Machine-learning estimates, not calculations

At the ML-predicted r2SCAN+rVV10 level, Ni(111) (Fm-3m) on a LaPb<sub>3</sub>(110) (Pm-3m) substrate shows a work of separation W<sub>sep</sub> of 2.4 J/m2. According to ML-predicted r2SCAN+rVV10, TiN(100) (Fm-3m) on a Li<sub>2</sub>PdO<sub>2</sub>(001) (Immm) substrate (remark: this method failed a lab check: work of separation) has a work of separation W<sub>sep</sub> of 1.5 J/m2. At the ML-predicted r2SCAN+rVV10 level, YB<sub>4</sub>(001) (P4/mbm) on a V<sub>3</sub>Sn(100) (Pm-3n) substrate shows a work of separation W<sub>sep</sub> of 4.1 J/m2. At the ML-predicted r2SCAN+rVV10 level, LaSb(100) (Fm-3m) on a ZnF<sub>2</sub>(101) (P4<sub>2</sub>/mnm) substrate (remark: this method failed a lab check: work of separation) shows a work of separation W<sub>sep</sub> of 1.2 J/m2. According to ML-predicted r2SCAN+rVV10, P-3m1 PtTe2(0001) on Fm-3m Co(100) has a work of separation W<sub>sep</sub> of 1.8 J/m2. At the ML-predicted r2SCAN+rVV10 level, P4/nmm Ta2Se(001) on Pnma Pt2Ge3(201) shows a work of separation W<sub>sep</sub> of 0.7 J/m2. At the ML-predicted r2SCAN+rVV10 level, the Pb(111)–Nb<sub>2</sub>C(01−12) interface (remark: this method has passed no lab check, and failed one on pairs that react) shows a work of separation W<sub>sep</sub> of 2.1 J/m2. According to ML-predicted r2SCAN+rVV10, TiPtGe(110) (F-43m) on a BaMgF<sub>4</sub>(010) (Cmc2<sub>1</sub>) substrate has a work of separation W<sub>sep</sub> of 1.2 J/m2. According to ML-predicted r2SCAN+rVV10, Fdd2 Ag2O3(010) on I41/a AgTcO4(001) has a work of separation W<sub>sep</sub> of 1 J/m2. At the ML-predicted r2SCAN+rVV10 level, P63/mmc PtSn(10-11) on P4/nmm NdOCl(001) (remark: this method failed a lab check: work of separation) shows a work of separation W<sub>sep</sub> of 0.5 J/m2. At the ML-predicted r2SCAN+rVV10 level, W(111) (Im-3m) on a RuB<sub>2</sub>(100) (Pmmn) substrate shows a work of separation W<sub>sep</sub> of 4.9 J/m2. At the ML-predicted r2SCAN+rVV10 level, MoP(10-11) (P-6m2) on a BaSb<sub>2</sub>O<sub>6</sub>(11-20) (P-31m) substrate (remark: this method failed a lab check: work of separation) shows a work of separation W<sub>sep</sub> of 2.1 J/m2. At the ML-predicted r2SCAN+rVV10 level, VB(010) (Cmcm) on a HgIn(11-20) (R-3m) substrate shows a work of separation W<sub>sep</sub> of 2.9 J/m2. According to ML-predicted r2SCAN+rVV10, CoGa(110) (Pm-3m) on a MgV<sub>2</sub>O<sub>6</sub>(001) (C2/m) substrate (remark: this method failed a lab check: work of separation) has a work of separation W<sub>sep</sub> of 0.8 J/m2. At the ML-predicted r2SCAN+rVV10 level, TiTc(110) (Pm-3m) on a LuRh<sub>2</sub>(100) (Fd-3m) substrate shows a work of separation W<sub>sep</sub> of 4.1 J/m2. According to ML-predicted r2SCAN+rVV10, MoSi<sub>2</sub>(110) (I4/mmm) on a LaAlO<sub>3</sub>(01-12) (R-3c) substrate (remark: this method failed a lab check: work of separation) has a work of separation W<sub>sep</sub> of 1.5 J/m2. At the ML-predicted r2SCAN+rVV10 level, P63/m Nb3Se4(11-20) on Fm-3m Ir2P(111) shows a work of separation W<sub>sep</sub> of 1.5 J/m2. According to ML-predicted r2SCAN+rVV10, AlInAs<sub>2</sub>(112) (P-4m2) [zincblende (110)] on a KBr(110) (Fm-3m) substrate has a work of separation W<sub>sep</sub> of 0.3 J/m2. According to ML-predicted r2SCAN+rVV10, MnPt(101) (P4/mmm) on a PdSb<sub>2</sub>(100) (Pa-3) substrate has a work of separation W<sub>sep</sub> of 1.9 J/m2. According to ML-predicted r2SCAN+rVV10, Cd(10-10) (P6<sub>3</sub>/mmc) on a PtTe(0001) (R-3m) substrate has a work of separation W<sub>sep</sub> of 0.7 J/m2. According to ML-predicted r2SCAN+rVV10, Ti(10-11) (P6<sub>3</sub>/mmc) on a MgPd(100) (Pm-3m) substrate has a work of separation W<sub>sep</sub> of 4.1 J/m2. At the ML-predicted r2SCAN+rVV10 level, Nb<sub>5</sub>Si<sub>3</sub>(110) (I4/mcm) on a Ti<sub>3</sub>Se<sub>4</sub>(10-10) (P6<sub>3</sub>/m) substrate shows a work of separation W<sub>sep</sub> of 1.9 J/m2. According to ML-predicted r2SCAN+rVV10, P-3m1 Ni2In3(01-11) on Pm-3m BaSnO3(110) (remark: this method failed a lab check: work of separation) has a work of separation W<sub>sep</sub> of 1.2 J/m2. At the ML-predicted r2SCAN+rVV10 level, ThNiSn(110) (F-43m) on a MgCl<sub>2</sub>(0001) (P-3m1) substrate shows a work of separation W<sub>sep</sub> of 0.3 J/m2. At the ML-predicted r2SCAN+rVV10 level, I41/amd Sn(110) on P-3m1 PtSe2(0001) shows a work of separation W<sub>sep</sub> of 0.5 J/m2. According to ML-predicted r2SCAN+rVV10, TiSi<sub>2</sub>(010) (Fddd) on a NdGa<sub>2</sub>(10-11) (P6/mmm) substrate has a work of separation W<sub>sep</sub> of 2.2 J/m2. According to ML-predicted r2SCAN+rVV10, In(001) (I4/mmm) on a TaC(100) (Fm-3m) substrate has a work of separation W<sub>sep</sub> of 1.1 J/m2. According to ML-predicted r2SCAN+rVV10, the Pd(111)–TaSi<sub>2</sub>(0001) interface (remark: this method has passed no lab check, and failed one on pairs that react) has a work of separation W<sub>sep</sub> of 4.5 J/m2. According to ML-predicted r2SCAN+rVV10, Mg(10-11) (P6<sub>3</sub>/mmc) on a Cu<sub>6</sub>Sn<sub>5</sub>(110) (C2/c) substrate has a work of separation W<sub>sep</sub> of 1.8 J/m2. According to ML-predicted r2SCAN+rVV10, Pm-3m NbO(100) on Pm-3m YbIn(100) has a work of separation W<sub>sep</sub> of 2.6 J/m2. According to ML-predicted r2SCAN+rVV10, Pm-3m ZrRu(110) on P-62m CaAgAs(10-10) (remark: this method failed a lab check: work of separation) has a work of separation W<sub>sep</sub> of 2.7 J/m2. According to ML-predicted r2SCAN+rVV10, R-3m HgIn(11-20) on Pm-3m RuAl(110) has a work of separation W<sub>sep</sub> of 2.4 J/m2.